Please note that all values here are machine-learned estimates of the indicated method's results, not actual calculations or measurements. Some random noise has been added.

Property: interstitial-to-cluster binding energy; system: an interstitial F atom attached to a cluster of four B substituted next to a vacancy in diamond cubic Si (Fd-3m) (remark: all defects neutral); ML-predicted hybrid DFT (HSE06) value: about 2.89 eV.
The ML-predicted hybrid DFT (HSE06) binding energy (positive if they attract) (between neutral defects) for a N–Hf defect pair (N_Ge–Hf_i) in zinc-blende SiGe (an ordered alloy) is 2.82 eV.
With ML-predicted hybrid DFT (HSE06), the binding energy (positive if they attract) (between neutral defects) for the Cr-Ta pair (Cr_i–Ta_i) in zinc blende SiGe (F-43m, #216, ordered alloy) is 0.8 eV.
ML-predicted hybrid DFT (HSE06) total binding energy for a monovacancy with two Si and two Se substituted in its first shell in diamond-cubic Ge (remark: all defects neutral): about 4.29 eV.
With the ML-predicted hybrid DFT (HSE06) functional, the pair binding energy for neutral defects (positive = bound) for a vacancy on the Ge sublattice neighboring a Ba-for-Si substitution (VGe–BaSi) in zinc-blende SiGe (modeled as an ordered alloy) works out to 2.5 eV.
Based on ML-predicted hybrid DFT (HSE06), the binding energy (positive if they attract) (between neutral defects) for interstitial vanadium next to an In substitutional in diamond cubic Si is estimated at about 1.4 eV.
We report the ML-predicted hybrid DFT (HSE06) cluster binding energy (isolated neutral vacancy and dopants minus the neutral cluster) for the vacancy-centred Mg3AlV cluster in Ge as 3.4 eV.
According to ML-predicted hybrid DFT (HSE06), the binding energy (positive if they attract) (between neutral defects) for a pair made of a scandium interstitial defect and bromine substituting for germanium in zinc-blende SiGe (F-43m, chemically ordered alloy) equals 2.47 eV.
Note that the ML-predicted hybrid DFT (HSE06) trapping energy (energy released when the neutral cluster binds one more neutral interstitial) for the complex formed when an interstitial W atom joins a cluster of three S substituted next to a vacancy in diamond cubic Si (Fd3̄m) is about 1.7 eV.
